Surrogate-model predictions for known or invented materials (not simulated directly)

| formula | space group | theory | estimated E_onset − Eg [eV] |
|---|---|---|---|
| C6H8FN3O5 | P-1 | ML-r2SCAN+rVV10 shifted to the HSE06 gap | 0.064 |
| CuSeO3·2H2O | P212121 | ML-r2SCAN shifted to the HSE06 gap | 0.060 |
| NbTaO₅ | C2/c | ML-r2SCAN shifted to the HSE06 gap | 0.496 |
| C₅H₇SiBr₂N₃S₃ | P1̄ | ML-r2SCAN+rVV10 shifted to the HSE06 gap | 0.083 |
| TlAgBaF₆ | P4₂nm | ML-r2SCAN shifted to the HSE06 gap | 0.373 |
| Cu₂In₂SiSe₆ | Cc | ML-r2SCAN shifted to the HSE06 gap | 0.083 |
| NbOIBr₂ | C2 | ML-r2SCAN+rVV10 shifted to the HSE06 gap | 0.120 |
| FrKCu₂Cl₄ | I222 | ML-r2SCAN+rVV10 shifted to the HSE06 gap | 0.730 |
| RaVTeO₆ | P3̄1c | ML-r2SCAN shifted to the HSE06 gap | 0.087 |
| NaV2LaCl6 | C2/m | ML-r2SCAN+rVV10 shifted to the HSE06 gap | 0.098 |
| Zn₉Sb₂AsBr₉ | Pm | ML-r2SCAN shifted to the HSE06 gap+SOC | 0.298 |
| Be₄WO₇ | F4̄3m | ML-r2SCAN shifted to the HSE06 gap | 0.279 |
| LiCoOTe | P2₁/m | ML-r2SCAN shifted to the HSE06 gap | 0.227 |
| Ca₂Ti₃O₈ | C2/m | ML-r2SCAN shifted to the HSE06 gap | 0.230 |
| Cs₂AcTlO₆ | Fm3̄m | ML-r2SCAN shifted to the HSE06 gap | 0.372 |
| Cu₆SOF₂₂ | P1 | ML-r2SCAN+U+rVV10 shifted to the HSE06 gap | 0.047 |